{"formula": "Na4SbPH2O6", "sg": "No. 12", "xc": "ML-HSE06", "clamped-ion dielectric permittivity ε(∞)": 2.61}
{"formula": "CsScS2", "sg": "No. 122", "xc": "ML-r2SCAN and r2SCAN+rVV10", "clamped-ion dielectric permittivity ε(∞)": 3.89}
{"formula": "NaScGe2O6", "sg": "No. 148", "xc": "ML-PBE0", "clamped-ion dielectric permittivity ε(∞)": 2.99}
{"formula": "C12H10N2O3", "sg": "P-1", "xc": "ML-r2SCAN", "clamped-ion dielectric permittivity ε(∞)": 3.14}
{"formula": "Na4Cu2TiMnO8", "sg": "No. 2", "xc": "ML-HSE06, on the structure from r2SCAN+U", "clamped-ion dielectric permittivity ε(∞)": 4.28}
{"formula": "Ca2HfO4", "sg": "No. 91", "xc": "ML-r2SCAN", "r2SCAN electronic dielectric constant": 3.47}
{"formula": "MgP2O6", "sg": "No. 9", "xc": "ML-HSE06", "clamped-ion dielectric permittivity ε(∞)": 2.31}
{"formula": "TaC4N3", "sg": "Ima2", "xc": "ML-HSE06", "clamped-ion dielectric permittivity ε(∞)": 4.85}